Surrogate-model predictions

{"formula": "baddeleyite (ZrO2)", "case": "B on Zr's site next to Ba on Zr's site", "xc": "surrogate HSE06", "remark": "shallow levels aren't counted", "0/-1 level relative to the VBM [eV]": 0.98}
{"formula": "rutile SnO2", "case": "first-neighbour pair formed by Fe at a site normally held by Sn and P substituting for O", "xc": "ML-estimated HSE06", "defect-pair binding energy for Fe_Sn(0) + P_O(-1) → Fe_Sn–P_O(-1) [eV]": 0.53}
{"formula": "monoclinic HfO2", "case": "Ba on the Hf sublattice and O at an interstitial site on neighbouring sites", "xc": "ML-predicted HSE06", "remark": "shallow levels aren't counted", "0/-2 level relative to the VBM [eV]": 1.88}
{"formula": "wurtzite GaN", "sg": "P63mc", "case": "La on the Ga sublattice next to substitutional As on the N site", "xc": "estimated HSE06", "binding energy of the pair in charge state +2 [eV]": 0.36}
{"formula": "2H-MoS2", "case": "nearest-neighbour pair of the P_Mo substitutional defect and Ga on the Mo sublattice", "xc": "ML-estimated HSE06", "remark": "shallow levels aren't counted", "-2/-3 thermodynamic level (from VBM) [eV]": 1}
{"formula": "zinc-blende SiGe", "case": "Li_i defect and the La-on-Si substitution on neighbouring sites, an ordered alloy", "xc": "surrogate HSE06", "complex binding energy with E_F at the valence band's top [eV]": 0.22}
{"formula": "HfZrO4", "sg": "Pc", "case": "B_Zr-Ga_Hf pair, an ordered alloy", "xc": "ML-predicted HSE06", "reaction energy gain for B_Zr(-1) + Ga_Hf(-3) → B_Zr–Ga_Hf(-4) [eV]": 0.41}
{"formula": "SiC", "sg": "P63mc", "case": "Re hopping via vacancies, 4H, on Si's site, paired with a vacancy of Si, charge 0", "xc": "ML-estimated r2SCAN", "long-range migration barrier [eV]": 4.72}
{"formula": "bixbyite Y2O3", "case": "Ge_Y-In_Y pair", "xc": "ML-predicted HSE06", "pair binding energy (Ge_Y(+1) + In_Y(0) → Ge_Y–In_Y(+1)) [eV]": 0.28}
{"formula": "bixbyite In2O3", "case": "nearest-neighbor pair of an extra, interstitial O atom and F replacing an O atom", "xc": "ML-estimated HSE06", "defect-pair binding energy for F_O(+1) + O_i(-2) → F_O–O_i(-1) [eV]": 1.88}
{"formula": "zircon, ZrSiO4", "case": "complex of a single Al atom replacing Zr and an extra C atom between lattice sites at nearest-neighbour separation", "xc": "estimated HSE06", "binding energy in the neutral charge state [eV]": 4.34}
{"formula": "zinc-blende GaP", "case": "0 state of vacancy-assisted C on P sites (with V_P)", "xc": "ML-r2SCAN", "migration enthalpy [eV]": 2.65}
{"formula": "beta-Ga2O3", "sg": "C2/m", "case": "K-on-Ga substitution as a nearest neighbour of Ca occupying one Ga site", "xc": "ML-predicted HSE06", "remark": "shallow levels aren't counted", "CBM-referenced depth of ε(-1/-2) [eV]": 2.22}
{"formula": "CuAu-I ordered InGaAs2", "sg": "P-4m2", "case": "Al on the In site next to W on the Ga site, an ordered alloy", "xc": "ML-HSE06", "charge-neutral pair binding energy [eV]": -0.03}
{"formula": "rutile TiO2", "case": "V_O-Li_i pair", "xc": "ML-predicted HSE06", "remark": "shallow levels aren't counted", "location of ε(+3/+1) above the valence band edge [eV]": 3.03}
{"formula": "α-quartz SiO2", "case": "N on O's site next to Se on O's site", "xc": "ML-HSE06", "defect-pair binding energy for N_O(0) + Se_O(0) → N_O–Se_O(0) [eV]": 0.36}
{"formula": "α-Al2O3", "case": "Mo on the Al site next to Zn in place of one Al atom", "xc": "ML-predicted HSE06", "energy released by the reaction Mo_Al(+3) + Zn_Al(-1) → Mo_Al–Zn_Al(+2) [eV]": 1.48}
{"formula": "C", "sg": "Fd-3m", "case": "Ga_i(+3), diamond-cubic", "xc": "estimated r2SCAN", "migration enthalpy [eV]": 2.5}
{"formula": "zinc-blende BAs", "case": "interstitial Mo atom in charge state 0", "xc": "estimated r2SCAN", "migration barrier [eV]": 2.53}
{"formula": "beta-Si3N4", "case": "Y occupying one Si site immediately neighbouring interstitial Mn", "xc": "ML-estimated HSE06", "E_B (neutral) [eV]": 3.36}
{"formula": "hexagonal La2O3", "sg": "P-3m1", "case": "substitutional Cu on the La sublattice next to a H interstitial", "xc": "estimated HSE06", "binding energy with pair and constituents neutral [eV]": 4.41}
{"formula": "wurtzite ZnO", "case": "Pt interstitial [+2]", "xc": "surrogate HSE06", "hopping barrier for long-range diffusion [eV]": 1.1}
{"formula": "TiC", "sg": "Fm-3m", "case": "Na substituting C and migrating via a C vacancy, rock-salt", "xc": "ML-estimated r2SCAN", "long-range migration barrier [eV]": 4.89}
{"formula": "Ag", "sg": "Fm-3m", "case": "Fe_Ag-V_Ag pair, fcc", "xc": "ML-r2SCAN", "migration barrier [eV]": 0.61}